Estimates from a network trained on simulations (not calculations):

With ML-r2SCAN meta-GGA, we obtain for Ag12Al3Li4Mg(010) surface in Cmcm, No. 63 a surface energy of 0.91 J m-2.
Calculations on a gallium dopant on a magnesium site (Ga_Mg) in MgS in F-43m, No. 216 (in the growth environment that most promotes this defect) with ML-r2SCAN with HSE06 band edges (remark: further charges may be stable) yield a defect formation energy with EF halfway between the VBM and CBM of -0.11 eV.